ML estimates:

Crystal & Symmetry & Functional & Workfunction [eV] \\
\hline
Ti$_{24}$CrAl$_7$(10$\bar{1}$0) surface & P$\bar{6}$m2, hexagonal & ML-r²SCAN & 3.91 \\
VMnPtGa(2 1 0) surface & F$\bar{4}$3m, cubic & ML-r²SCAN & 4.21 \\